Estimates for ideal, clean interfaces

tetragonal Ba₂ZnN₂(101) with a hexagonal NbAu₂(112̄0) overlayer / ML-r2SCAN+rVV10 (remark: this method failed a lab check: work of separation) / interface separation energy 0.93 J/m²
monoclinic TiS₃(101̄) with a cubic TlBr(110) overlayer / ML-r2SCAN+rVV10 / interface separation energy 0.37 J/m²
cubic Si(110) with a cubic AlAs(100) overlayer / ML-r2SCAN+rVV10 / interface separation energy 2.36 J/m²
cubic CaS(100) with a tetragonal ZnGa₂Se₄(001) overlayer / ML-r2SCAN+rVV10 / interface separation energy 0.84 J/m²
Im-3m Na(100) on R-3m KTbS2(10-14) / ML-r2SCAN+rVV10 (remark: this method failed a lab check: work of separation) / interface separation energy 0.64 J/m²
cubic Rb₂Se(111) with a hexagonal V₂AlC(0001) overlayer / ML-r2SCAN+rVV10 (remark: this method failed a lab check: work of separation) / interface separation energy 0.53 J/m²
hexagonal TaS₂(0001) with a tetragonal Ta₂Se(001) overlayer / ML-r2SCAN+rVV10 / interface separation energy 0.48 J/m²
Zr(0001)/LaScO₃(010) interface / ML-r2SCAN+rVV10 (remark: this method failed a lab check: a work of adhesion's change between two substrates) / work of interfacial separation per unit area 2.16 J/m²
I4/mcm W2B(211) on Cmcm Pd3S(001) / ML-r2SCAN+rVV10 / interface separation energy 3.62 J/m²
Fd-3m Ge(110) on Pna21 BiInO3(100) / ML-r2SCAN+rVV10 / interface separation energy 1.49 J/m²
Na(110)/MgF₂(110) interface / ML-r2SCAN+rVV10 (remark: this method failed a lab check: a work of adhesion's change between two substrates) / work of interfacial separation per unit area 0.5 J/m²
F-43m TiPtSn(110) on I-42d MgGeAs2(100) / ML-r2SCAN+rVV10 / interface separation energy 1.68 J/m²